{"formula": "Ga0.9375In0.0625Sb/In0.1875Al0.5625Ga0.25As0.4375Sb0.5625 heterojunction on InP(001)", "xc": "ML-HSE06+SOC", "predicted energy gap of In0.0625Ga0.9375Sb [eV]": 0.56}
{"formula": "tetragonal LaCuOSe(100) on top of orthorhombic BaSiO3(001)", "xc": "ML-r2SCAN+rVV10", "closest atomic contact across the interface [Å]": 2.25}
{"formula": "Ca2Ru2ZnSb4", "sg": "P-4m2", "xc": "ML-r²SCAN", "mass density [g cm⁻³]": 6.59}
{"formula": "Mn6SiO2Se3", "sg": "C2/m, monoclinic", "xc": "ML-r2SCAN+rVV10", "solar energy absorption of an opaque layer [%]": 63.5}
{"formula": "Ca2Te3O8", "sg": "C2/c, monoclinic", "xc": "ML-r2SCAN shifted to the HSE06 gap", "photon energy at which the direct absorption coefficient reaches 10 μm⁻¹ [eV]": 5.17}
{"formula": "La4Ni2C", "sg": "C2/m, monoclinic", "xc": "ML-r²SCAN", "remark": "probably metallic, and in good metals electrons carry most of the heat", "κ_L,min [W/(m K)]": 0.390}
{"formula": "CeNiGe2", "sg": "Cmcm", "xc": "ML-r²SCAN", "volume dependence of the magnetic moment, ∂ln m/∂ln V": 1.48}
{"formula": "Sr2TlVO6", "sg": "Fm-3m, cubic", "xc": "ML-r²SCAN", "energy separation ΔE to the next valence band [eV]": 0.001}